Learned estimates of DFT results for materials that may not exist (not calculations).

[ML-DFT-r2SCAN] MgRh₂S₄ (Fd-3m): static dielectric constant ε0 = 11
[ML-r2SCAN with HSE06 band edges] Bi₃Ga₅O₁₂ (Ia-3d), point defect Cr_Ga (remark: further charges may be stable): (+/0) CTL above the VBM = 2.5 eV
[ML-DFT-r2SCAN] As₄BCuSi₂ (P2₁): r2SCAN high-frequency relative permittivity = 14
[ML-r2SCAN+rVV10 with HSE06 band edges] HgSe (P3221), interstitial H, in the growth that favours it most (remark: further charges may be stable): formation energy ΔEf with the Fermi level at the center of the bandgap = 1.2 eV
[ML-HSE06 on a learned potential's paths] ordered ZnTe₀.₇₅S₀.₂₅ (P-43m), migration of the S interstitial, path: the easiest: migration energy = 0.7 eV
[ML-r2SCAN+rVV10 with HSE06 band edges] cubic Si (110) on a high-temperature hexagonal BaAl₂O₄ (0001) substrate: valence-band edge of Si above that of BaAl₂O₄ = 3.6 eV
[ML-DFT-r2SCAN] Ge₂₃.₃Ti₁₀O₆₆.₇ glass (remark: a learned potential made the glass): static relative permittivity εr = 8
[ML-DFT-r2SCAN] La₂O₄SeSi (Pbcm): electronic dielectric constant = 4.8
[ML-DFT-r2SCAN] GeNi₃Sr (P-1): bulk modulus K = 93 GPa
[ML-r2SCAN+rVV10] tantalum-cobalt-nitrogen-hydrogen glass (18 at.% Ta, 14 at.% Co, 33 at.% N and 35 at.% H, 1.552 g/cm3) (remark: a learned potential made the glass): E = 72 GPa
[ML-r2SCAN+rVV10] Au (001)/Ti-terminated Ti₂AlN (0001) (remark: this method failed a lab check): separation work = 4.6 J/m²
[ML-r2SCAN+rVV10] Si₃Te₄(1 0 0) slab (P2₁2₁2₁): valence band maximum below the vacuum level = 5.1 eV